Surrogate-model predictions

When Sn on Hf's site next to interstitial Na in monoclinic HfO2 [P21/c] is calculated with ML-predicted HSE06, the fixed-charge binding energy for Sn_Hf(-2) + Na_i(+1) → Sn_Hf–Na_i(-1) is 0.75 eV.